Estimated by a model fitted to DFT

compound, symmetry, case, theory, migration barrier [eV]
zinc-blende ZnS, "F4̄3m, no. 216", "vacancy-mediated titanium diffusion on the zinc sublattice, q = 0", ML-predicted r²SCAN, 1.51
4H-carborundum, "P6₃mc, no. 186", "chlorine hopping between interstitial positions, q = +3", estimated r²SCAN, 2.18
Cu2O, Pn-3m, "Ta migration by the interstitial mechanism, cuprite, charge +3", estimated HSE06, 0.84
zinc-blende aluminium arsenide, "F4̄3m, no. 216", "zirconium hopping between interstitial positions, q = +1", ML-estimated r²SCAN, 2.2
diamond-cubic elemental silicon, "Fd3̄m, no. 227", "vacancy-mediated arsenic diffusion on the silicon sublattice, q = +2", estimated r²SCAN, 1.6
Al2O3, C2/m, "I migration by the interstitial mechanism, θ-phase, charge +1", ML-estimated r²SCAN, 0.44
Ge, Fd-3m, "vanadium migration by the interstitial mechanism, diamond-cubic, charge +3", estimated HSE06, 0.99
bixbyite scandium(III) oxide, "Ia3̄, no. 206", "manganese hopping between interstitial positions, q = +1", ML-r²SCAN, 1.15
tetragonal strontium titanium oxide, "I4/mcm, no. 140", "barium hopping between interstitial positions, q = +2", ML-HSE06, 1.51
bixbyite indium sesquioxide, "Ia3̄, no. 206", "yttrium hopping between interstitial positions, q = +3", ML-estimated r²SCAN, 1.73
wurtzite beryllia, "P6₃mc, no. 186", "titanium hopping between interstitial positions, q = +4", surrogate r²SCAN, 2.58
zinc-blende ZnSe, "F4̄3m, no. 216", "gallium hopping between interstitial positions, q = +1", ML-predicted r²SCAN, 0.91
ZrO2, P21/c, "Re migration by the vacancy mechanism, monoclinic, on Zr's site, paired with a vacancy of Zr, charge -3", estimated r²SCAN, 3.28
BAs, F-43m, "Na migration by the vacancy mechanism, zinc-blende, on B's site, paired with a vacancy of B, charge -1", ML-estimated r²SCAN, 3.7
polar orthorhombic hafnium dioxide, "Pca2₁, no. 29", "nitrogen hopping between interstitial positions, q = -1", ML-r²SCAN, 0.86
wurtzite aluminium nitride, "P6₃mc, no. 186", "tellurium hopping between interstitial positions, q = 0", ML-HSE06, 1.51